Machine-learning estimates, not calculations

- P6/mmm AlB2(0001) on Pm-3n Nb3Te(100): ML-predicted r2SCAN+rVV10 separation work 3.8 J/m2
- Fm-3m PmPo(100) on Fm-3m HgPo(110): ML-predicted r2SCAN+rVV10 separation work 1.2 J/m2
- Im-3m V(110) on I4/mmm MoSi2(101): ML-predicted r2SCAN+rVV10 separation work 4.6 J/m2
- Fd-3m Ge(110) on I4/mcm BaTe2(112): ML-predicted r2SCAN+rVV10 separation work 0.9 J/m2
- Fm-3m TiN(100) on P6_3/mmc MnTe(0001): ML-predicted r2SCAN+rVV10 (remark: this method failed a lab check: work of separation) separation work 0.7 J/m2
- Ir(001) on MgB-ended MgB2(10−14) (aluminium diboride structure): ML-predicted r2SCAN+rVV10 (remark: this method has passed no lab check, and failed one on pairs that react) ideal work of separation (W_sep) 4.2 J/m2
- P2_13 PdGa(100) on I4_1/amd MoB(001): ML-predicted r2SCAN+rVV10 separation work 3 J/m2
- Im-3m K(111) on P-3m1 Sm2O2S(0001): ML-predicted r2SCAN+rVV10 (remark: this method failed a lab check: work of separation) separation work 0.5 J/m2
- Pn-3m SiC2N4(100) on Fm-3m SrTe(100): ML-predicted r2SCAN+rVV10 separation work 0.8 J/m2
- Fm-3m ZrB12(110) on P4_2/nmc ZrO2(100): ML-predicted r2SCAN+rVV10 (remark: this method failed a lab check: work of separation) separation work 2.6 J/m2
- Fm-3m NiSi2(111) on I4mm BaSrTi2O6(100) [perovskite (110)]: ML-predicted r2SCAN+rVV10 (remark: this method failed a lab check: work of separation) separation work 1.3 J/m2
- P6_3/mcm Sc5Ge3(10-10) on I4_1/amd Sn(100): ML-predicted r2SCAN+rVV10 separation work 2.1 J/m2
- Fm-3m Pd(100) on Fm-3m PbSe(100): ML-predicted r2SCAN+rVV10 (remark: this method failed a lab check: work of separation) separation work 2.1 J/m2
- Sc(0001) in contact with LaPO4(001): ML-predicted r2SCAN+rVV10 (remark: this method failed a lab check: a work of adhesion's change between two substrates) ideal work of separation (W_sep) 1.5 J/m2
- I-42m Cu2HgGeS4(001) on Fm-3m NaCl(100): ML-predicted r2SCAN+rVV10 separation work 0.4 J/m2
- I4/m Zr5Te4(110) on P4/nmm BiOF(001): ML-predicted r2SCAN+rVV10 (remark: this method failed a lab check: work of separation) separation work 0.8 J/m2